Machine-learning estimates, not calculations

formula & space group & system & method & result \\
\hline
quartz-type GeO2 & - & first-neighbour pair formed by the K_Ge substitutional defect and In substituting for Ge & ML-predicted HSE06 & stabilization energy of the pair in In_Ge(-1) + K_Ge(-1) → In_Ge–K_Ge(-2) 0.39 eV \\
zinc-blende AlAs & - & first-neighbour pair formed by Te on the As sublattice and the Mo_Al substitutional defect & estimated HSE06 & binding energy for all-neutral constituents 1.11 eV \\
ceria (CeO2) & Fm-3m & N_O substitution beside substitutional Al on the Ce sublattice & surrogate HSE06 & stabilization energy of the pair in Al_Ce(-1) + N_O(-1) → Al_Ce–N_O(-2) 0.18 eV \\
Cu2O & Pn-3m & B on Cu's site next to Be on Cu's site & ML-HSE06 & complex binding energy with E_F at the valence band's top -0.9 eV \\
zinc-blende ZnSe & - & substitutional germanium on the zinc sublattice paired with tantalum at a zinc site & estimated HSE06 & binding energy (positive if they attract) (Fermi level at the conduction band's bottom) 0.21 eV \\
wurtzite GaN & - & Al on Ga's site next to Hf on Ga's site & ML-predicted HSE06 & binding energy (attraction positive) for Al_Ga(0) + Hf_Ga(+1) → Al_Ga–Hf_Ga(+1) 0.02 eV \\
β-Ga2O3 & - & Sc occupying one Ga site paired with Sc on the Ga sublattice at nearest-neighbour distance & ML-predicted HSE06 & complex binding energy with E_F at the host's own trapped hole's level 0.06 eV \\
c-Si & - & pair made of a vanadium interstitial and a nitrogen interstitial & ML-predicted DFT-HSE06 & E$_{b}$ for neutral pair from neutral constituents (energy cost of separating the pair) 2.41 eV \\